About these data: all values are estimated by a machine-learned model of the named method and are neither calculated nor measured. Some random noise has been added.

The surrogate HSE06 result for the neutral complex binding energy of the first-neighbour pair formed by an extra Ti atom between lattice sites and the As-on-Ga substitution in zinc-blende GaSb is 1.1 eV.
We consider the Bi-on-O substitution immediately neighbouring a single Mo interstitial in ZrSiO4 (I41/amd), for which the surrogate HSE06 pair dissociation energy (energy needed to split the neutral pair into isolated neutral defects) is 3.7 eV.
The pairing energy (isolated neutral defects minus neutral pair, positive if bound) obtained with surrogate HSE06 for the 1NN complex of a single Ru interstitial with the S interstitial in α-Al2O3 is 3.6 eV.
At the surrogate HSE06 level, the pair binding strength (energy by which the neutral pair lies below its separate neutral constituents) for Cl substituting for O and Fe at an interstitial site side by side in LaAlO3 (R-3c) is 0.2 eV.
For the defect-defect binding energy of Bi on the Ce sublattice with Si substituting for O as its nearest neighbour in fluorite CeO2 (remark: all defects neutral), surrogate HSE06 yields about 2.26 eV.
Surrogate HSE06 neutral binding energy (referenced to the two isolated neutral defects, positive if pairing is favoured) for the nearest-neighbour pair of the As-on-S substitution and In at a site normally held by Mo in monolayer MoS2: 0.6 eV.
Entry for the As_Ti substitutional defect in the first coordination shell of Mn at an interstitial site in TiO2 (I41/amd) (remark: all defects neutral): surrogate HSE06 pairwise binding energy = about 0.51 eV.
In surrogate HSE06, the binding energy (separated minus paired, all defects neutral) associated with a defect pair in AlN with Se on the N sublattice next to one Cd atom in place of a host Al atom is about 5.2 eV.
Question: For a defect pair in ZnS with Cl on the S sublattice next to an interstitial Cl atom, what is the binding energy (neutral pair relative to its separate neutral parts, positive if bound) in surrogate HSE06? Answer: 3.78 eV.
Turning to the Bi-on-S substitution directly beside a single Na interstitial in bulk 2H-MoS2, the surrogate HSE06 pair binding energy (energy of the isolated neutral defects minus that of the neutral pair) amounts to 0.9 eV.
Method: surrogate HSE06; property: neutral-state binding energy; structure: a single Pt atom replacing In and the Si_In substitutional defect on neighbouring sites in In2O3 (Ia-3); value: -0.5 eV.
With surrogate HSE06, the neutral-pair binding energy (positive when the pair is more stable than its separate neutral parts) for a single Na interstitial with the S_O substitutional defect as its nearest neighbour in rhombohedral LaAlO3 is 0.60 eV.
